{"compound": "cubic Y₆Mg₂₃Si", "space_group": "Fm3̄m, no. 225", "method": "ML-r2SCAN", "interband ε_2 at 0.75 eV": 72}
{"compound": "Mg3Sc2TiFe3", "space_group": "C2/m", "method": "ML-r2SCAN", "interband ε_2 at 0.75 eV": 46}
{"compound": "orthorhombic LaCoPtGa₅", "space_group": "Imm2, no. 44", "method": "ML-r2SCAN", "interband ε_2 at 0.75 eV": 40}
{"compound": "orthorhombic Zr₂IrPt", "space_group": "Pmc2₁, no. 26", "method": "ML-r2SCAN", "interband ε_2 at 0.75 eV": 44}
{"compound": "orthorhombic ZrTaAl₄B₈", "space_group": "Immm, no. 71", "method": "ML-r2SCAN", "interband ε_2 at 0.75 eV": 24}
{"compound": "orthorhombic SSe", "space_group": "Cmcm, no. 63", "method": "ML-r²SCAN+rVV10", "interband ε_2 at 0.75 eV": 7}
{"compound": "hexagonal YCaPd", "space_group": "P6̄2m, no. 189", "method": "ML-r2SCAN", "interband ε_2 at 0.75 eV": 39}
{"compound": "triclinic La₄MgSc₂Te₈WAu₂", "space_group": "P1, no. 1", "method": "ML-r2SCAN", "interband ε_2 at 0.75 eV": 7}
{"compound": "hexagonal Mg₃PtPd₂Ga₃", "space_group": "P6̄2m, no. 189", "method": "ML-r2SCAN", "interband ε_2 at 0.75 eV": 68}
{"compound": "monoclinic AgRh₃As", "space_group": "C2/m, no. 12", "method": "ML-r2SCAN", "interband ε_2 at 0.75 eV": 63}
{"compound": "YCuIn", "space_group": "P-62m", "method": "ML-r2SCAN", "interband ε_2 at 0.75 eV": 30}
{"compound": "Ca3Mg3B8", "space_group": "Immm", "method": "ML-r2SCAN", "interband ε_2 at 0.75 eV": 26}